In place of calculations or measurements, all entries below give a machine-learned model's estimate of what the named method would yield. Some random noise has been added.

The interfacial work of separation (both surfaces relaxed, impurity retained by the one that binds it more strongly) for an overlayer of Au(111) on NbSi2(11-21) (C40 structure) with B at 12.1 atoms per nm² at the buried interface (remark: not checked against measurements), according to ML-r2SCAN, is 1.4 J/m2.
Question: For ζ-Fe2N-type Mo2C(110) covered first with B impurities at 1.3e15 cm⁻² and then with Tl(0001) (remark: this method has passed no lab check, and failed one on pairs that react), what is the work of separation (relaxed, with the impurity staying on whichever surface gives the lower energy) in ML-r2SCAN+rVV10? Answer: about 1.05 J/m2.
If you need the relaxed work of adhesion for baddeleyite-type ZrO2(-111) coated with Ni(001), with 6.8 atoms of S per square nanometre at the boundary (remark: not checked against measurements), ML-r2SCAN gives 0.4 J/m².
Our ML-r2SCAN+rVV10 estimate of the relaxed adhesion energy (work per area to split the interface, minimized over which surface keeps the impurity) for the NiAl(110)/rock salt-type TaN(110) interface with N at 0.14 monolayer coverage (remark: this method has passed no lab check, and failed one on pairs that react) is 2.67 J/m2.
If ML-r2SCAN+rVV10 is used for Rh(001) bonded to BaWO4(001) (scheelite structure) with 9.5e14 atoms/cm² of P in between (remark: this method failed a lab check: a work of adhesion's change between two substrates), the resulting relaxed work of separation (impurity left on the energetically preferred surface) is 0.4 J/m².
Within ML-r2SCAN+rVV10, the impurity-modified work of separation for an overlayer of Cr(110) on HfO2(-111) (baddeleyite structure) with an amount of Cl equivalent to 0.57 ML at the buried interface (remark: this method failed a lab check: a work of adhesion's change between two substrates) comes to 0.7 J/m2.
Within ML-r2SCAN, the relaxed film-substrate work of separation for a layer of Fe(110) on a substrate of Pd-ended PdCoO2(0001) (delafossite structure) with 1.3e15 Mn atoms per square centimetre sandwiched between them (remark: not checked against measurements) comes to 4.6 J/m².
For N-ended antiperovskite-type Ti3AlN(001) coated with Cr(110), with 0.38 ML of N at the boundary (remark: this method has passed no lab check, and failed one on pairs that react), ML-r2SCAN+rVV10 gives the separation energy per unit area (after relaxation, impurity kept on the side that minimizes the energy) as 1.9 J/m2.
As for a layer of Ni(111) on a substrate of zircon-type HfSiO4(100) with H at an areal density of 2.6 nm^-2 sandwiched between them (remark: not checked against measurements), the relaxed work of separation (cost per unit area of detaching the film, with the impurity on the more favourable face) with ML-r2SCAN comes out at 0.66 J/m².
Q: What is the ML-r2SCAN work of separation for Fe2P-type Pd2Si(0001) coated with Ir(111), with 1.1e15 atoms/cm² of N at the boundary (remark: not checked against measurements)? A: about 1.0 J/m².
Our ML-r2SCAN estimate of the interfacial work of separation (both surfaces relaxed, impurity retained by the one that binds it more strongly) for the TiN(001)/Ti-ended TiB2(0001) (aluminium diboride structure) interface after the addition of H at 2.1 atoms per nm² (remark: not checked against measurements) is 2.3 J/m².
The ML-r2SCAN number for the relaxed work of adhesion of an interface holding F at an areal density of 7.5 nm^-2 between TiN(001) and C-ended W2C(110) (ζ-Fe2N structure) (remark: not checked against measurements) is 0.8 J/m².
Applied to W(110) on Y2SiO5(-111) (X2 oxyorthosilicate structure) with 4.0 atoms of Cl per square nanometre where the two meet (remark: not checked against measurements), ML-r2SCAN gives the relaxed work of adhesion as 0.0 J/m2.
According to ML-r2SCAN+rVV10, the relaxed separation work for Au(001)/In2O3(110) (bixbyite structure) with B at 0.56 monolayer coverage between film and substrate (remark: this method failed a lab check: a work of adhesion's change between two substrates) equals 1.6 J/m².
